Properties predicted by machine learning for materials that may not exist (not first-principles results):

When Ca<sub>6</sub>Cd<sub>6</sub>In<sub>3</sub>O<sub>18</sub>Tb (space group P-1) is calculated with ML-DFT-HSE06, the electronic dipole polarizability is 48 Å³ per formula unit. When Ca<sub>3</sub>Hg<sub>3</sub>MgTe<sub>8</sub> (space group R-3m) is calculated with ML-r2SCAN+rVV10, the volume per atom is 33 Å³/atom. We ran ML-DFT-r2SCAN on Ru2SnSi (space group P4/mmm) and found that its root mean square (RMS) electron velocity on the Fermi surface is 8 ×10⁵ m/s. When AgKLiNaSe<sub>2</sub> (space group P312) is calculated with ML-r2SCAN+rVV10 and r2SCAN, the maximum longitudinal piezoelectric stress coefficient is 0.1 C m⁻². When B<sub>4</sub>Cu<sub>7</sub>In<sub>4</sub>S<sub>16</sub>Ta (space group P-1) is calculated with ML-r2SCANh, of the electrons alone, at long wavelengths, the birefringence δ is 0.16. We ran ML-r2SCAN+rVV10 on Y2O2(SeO4) (space group I41/acd) and found that its predicted E<sub>g</sub> (direct) is 3.6 eV. When AlLa<sub>3</sub>MgS<sub>8</sub>V (space group P6<sub>2</sub>22) is calculated with ML-DFT-r2SCAN, the E<sub>coh</sub> (SOC) is 5.2 eV/atom. We ran ML-DFT-r2SCAN on Mg<sub>6</sub>MoZn<sub>5</sub> (space group P-3m1) and found that its D(E<sub>F</sub>) is 0.35 per eV per atom.